Rough figures, taken from calculations and perturbed at random.

Result for 1L-PbO/1L-In2Se3-tet, approximate r2SCAN+rVV10 with HSE06 band edges level, conduction band offset (PbO relative to In<sub>2</sub>Se<sub>3</sub>-tet): 1.69 eV.
In this work, the conduction band offset (BiBrTe relative to arsenene) for BiBrTe on arsenene at the approximate r2SCAN+rVV10 with HSE06 band edges level is -1.01 eV.
System: 1L-MoSi<sub>2</sub>N<sub>4</sub>/1L-WSTe; functional: approximate r2SCAN+rVV10 with HSE06 band edges; conduction band offset (MoSi<sub>2</sub>N<sub>4</sub> relative to WSTe): about -0.58 eV.
We consider WS2 on MoSeS, for which the approximate r2SCAN+rVV10 with HSE06 band edges conduction band offset (WS<sub>2</sub> relative to MoSeS) is about 0.34 eV.
Note that the approximate r2SCAN+rVV10 with HSE06 band edges conduction band offset (WSSe relative to WSe<sub>2</sub>) for 1L-WSSe/1L-WSe<sub>2</sub> is about -0.11 eV.
Checked the approximate r2SCAN+rVV10 with HSE06 band edges conduction band offset (SnSe<sub>2</sub> relative to SnS<sub>2</sub>) for 1L-SnSe<sub>2</sub>/1L-SnS<sub>2</sub> and got -0.6 eV.
Checked the approximate r2SCAN+rVV10 with HSE06 band edges conduction band offset (GaSe relative to MgAl<sub>2</sub>S<sub>4</sub>) for 1L-GaSe/1L-MgAl<sub>2</sub>S<sub>4</sub> and got about -0.84 eV.
System: 1L-WSe<sub>2</sub>/1L-WSi<sub>2</sub>N<sub>4</sub>; functional: approximate r2SCAN+rVV10 with HSE06 band edges; conduction band offset (WSe<sub>2</sub> relative to WSi<sub>2</sub>N<sub>4</sub>): about -0.38 eV.
In this work, the conduction band offset (WS<sub>2</sub> relative to GaSe) for 1L-WS<sub>2</sub>/1L-GaSe at the approximate r2SCAN+rVV10 with HSE06 band edges level is about -0.2 eV.
